Learned estimates of DFT results:

ML-r2SCAN predicts that AlAuCoMn [P4/nmm, #129] has a magnetisation of 1.00 T.

ML-r2SCAN gives MnTi₅ [P4/mmm, #123] a least unscreened plasma energy over polarisations of 2.4 eV.

ML-r2SCAN+U shifted to the HSE06 gap predicts that Mn2Ti3Sb(AsO4)6 [R3] has an onset of direct absorption at 1 per μm of 2.6 eV.

ML-r2SCAN predicts that BiNiRh [P6̄2m, #189] has a reflectance (633 nm) of 55 %.

ML-r2SCAN predicts that AuCd [Pmma, #51] has a colour CIELAB (L*) of 91.

ML-r2SCAN gives Ir₅MoV₄ [Amm2, #38] an interband ε2 (0.5 eV) of 75.

ML-r2SCAN predicts that Pu₂Sn [P6₃/mmc, #194] has a lead of parallel spins over the best other order of 39 meV per magnetic atom.

ML-r2SCAN gives La₃N₁₁Si₆ [P4̄2m, #111] a hole mass (in the ab plane) of 2.4 m_e.